Neural-network predictions for known or invented materials (not simulated directly):

ML-DFT (r2SCAN) run on Ag₂Nb₅O₅ (P3m1), (112̄0) face finished: surface energy = 1.61 J/m²
ML-r2SCAN+rVV10 run on amorphous Cu59Hf21Si12Co8 oxide (remark: a learned potential made the glass) finished: Young's modulus = 91 GPa
ML-DFT (r2SCAN) run on MnPd12Cu3 (P4/mmm) finished: formation energy = -0.13 eV per atom
ML-r2SCAN+rVV10 run on amorphous Si₀.₅₂Zr₀.₂₈Li₀.₁₁Y₀.₀₉O₁.₃₇N₀.₂₈ (remark: a learned potential made the glass) finished: density = 3.65 g/cm³
an ML model of the study of adsorption in HSE06+D4 (starting from r2SCAN+rVV10's structures) run on CaTaNbO₆ (P4̄2₁m), (110) face finished: adsorption energy of H by HSE06+D4 = -0.17 eV
ML-HSE06 + SOC run on GaP/GaAs0.25P0.75 on Si(001) (remark: this method failed a lab check) finished: electron barrier from the first layer into the second = 0.06 eV
ML-DFT (r2SCAN) run on La₄SbO₄I (Cmmm) finished: electronic permittivity by r2SCAN = 6.72
ML-r2SCAN+rVV10 run on amorphous Ta66Zr34 oxide (remark: a learned potential made the glass) finished: density = 7.04 g/cm³